Rough figures, taken from calculations and perturbed at random.

Applied to the interface of InxAl1−xP (x = 0.625) with AlAs, strained to GaAs (110), approximate HSE06 + SOC gives the hole barrier from the first layer into the second as -0.03 eV.
Q: What is the approximate HSE06 + SOC hole barrier from the first layer into the second for the interface of AlxGa1−xSb (x = 0.875) with InxAl1−xSb (x = 0.0625), strained to Al0.6875Ga0.3125Sb (001)? A: 0.06 eV.
Within the approximate dielectric-dependent hybrid + SOC approximation, the hole barrier from the first layer into the second for the interface of CaxPb1−xSnO3 (x = 0.5) with SrZrO3, strained to PrScO3 (001) takes the value 1.2 eV.
According to approximate HSE06 + SOC, the hole barrier from the first layer into the second for In0.25Ga0.75As0.6875P0.3125/GaAs on GaAs(001) equals about -0.23 eV.
Question: For the interface of ZnxMg1−xS (x = 0.1875) with ZnSe1−xTex (x = 0.1875), strained to ZnSe (001), what is the hole barrier from the first layer into the second in approximate HSE06 + SOC? Answer: about -1.9 eV.
Note that the approximate dielectric-dependent hybrid + SOC hole barrier from the first layer into the second for the interface of β-(AlxGa1−x)2O3 (x = 0.625) with β-(AlxGa1−x)2O3 (x = 0.125), strained to β-Al0.5Ga1.5O3 (−201) (remark: this method failed a lab check: barrier for holes) is 0.10 eV.
Next is the interface of ZnS1−xTex (x = 0.3125) with Ge, strained to Ge (110), where approximate HSE06 + SOC puts the hole barrier from the first layer into the second at about -1.1 eV.
Going by approximate HSE06 + SOC, the hole barrier from the first layer into the second for the interface of In0.4375Al0.5625As0.0625P0.4375Sb0.5 with In0.125Ga0.875P0.625Sb0.375, strained to InP (001) should be about 0.0 eV.
Result for PbZrO3/La0.5Bi0.5InO3 on BaHf0.5Sn0.5O3(001), approximate dielectric-dependent hybrid + SOC level, hole barrier from the first layer into the second: 0.1 eV.
For In0.625Ga0.375P/GaAs on GaAs(001), the hole barrier from the first layer into the second at the approximate HSE06 + SOC level of theory is about -0.54 eV.
According to approximate dielectric-dependent hybrid + SOC, the hole barrier from the first layer into the second for the interface of BiAlxY1−xO3 (x = 0.75) with LaScO3, strained to KNb0.5Sb0.5O3 (001) equals about 0.53 eV.
The short answer is that the approximate HSE06 + SOC hole barrier from the first layer into the second for the interface of Al0.375Ga0.625P0.625Sb0.375 with In0.1875Al0.75Ga0.0625As, strained to GaAs0.625Sb0.375 (001) is 0.56 eV.
Estimated hole barrier from the first layer into the second for KNbO3/SrZr0.75Ti0.25O3 on PrScO3(001) (approximate dielectric-dependent hybrid + SOC): about 0.43 eV.
Evaluating the hole barrier from the first layer into the second for the interface of In0.0625Al0.9375As0.3125Sb0.6875 with In0.5625Al0.375Ga0.0625As, strained to GaAs0.1875Sb0.8125 (001) with approximate HSE06 + SOC gives about 0.20 eV.
Approximate HSE06 + SOC predicts the hole barrier from the first layer into the second for In0.25Al0.1875Ga0.5625As/AlAs0.875Sb0.125 on InP(001) to be 0.26 eV.
Density functional theory with approximate dielectric-dependent hybrid + SOC puts the hole barrier from the first layer into the second for the interface of BaxSr1−xHfO3 (x = 0.5) with LaAlxY1−xO3 (x = 0.5), strained to Ba0.5Sr0.5HfO3 (001) at -0.44 eV.
Entry for the interface of InxGa1−xSb (x = 0.625) with InAs1−xSbx (x = 0.75), strained to InAs0.25Sb0.75 (110) (remark: a layer has next to no gap): approximate HSE06 + SOC hole barrier from the first layer into the second = about 0.12 eV.
